Estimates, from a fitted model

For each compound: ML-estimated band gap energy [eV]; ML-estimated heat conductivity [W/(m K)]; ML-estimated melting point [kelvin]; ML-estimated ε_∞
RbTb9Cr8Se26 = 0.58 1.13 1584 9.9
Cu₂GaZr₀.₀₅Hf₀.₉₅Se₄ = 1.74 1.51 1251 7.4
KSr₉Co₃Rh₆O₂₉ = 0.44 1.71 1495 8.0
N₀.₉₉O₀.₀₁ = 7.51 1.68 71.3 1.64
Cs₂Sn(AsS₃)₂ = 2.05 0.77 793 5.2
Nb1.9Ta0.1O5 = 3.41 2.31 1752 4.81
Sr₂CuB₁.₈₅C₀.₁₅O₆ = 2.89 2.40 1545 3.11
Fe0.04Co1.96O3 = 1.42 12.6 1664 8.5
ZnTa₂S₄Se₂ = 0.90 2.72 1401 10.9
CsSn₀.₂₇Ge₀.₇₃Br₃ = 2.27 0.402 694 4.96
Cs₄Co₂S₅ = 1.81 0.96 1043 3.88
Pnma K₂NiO₄ = 1.24 2.22 861 3.68
CoTeSb = 0.26 5.4 1258 26.1
I4₁/amd Lu₀.₄Y₀.₆PO₄ = 8.41 7.9 1932 3.04
Y₀.₂La₁.₈CoTiO₆ = 1.60 2.20 2059 4.87
Li₀.₁₅Ag₀.₈₅I = 2.82 0.226 700 4.44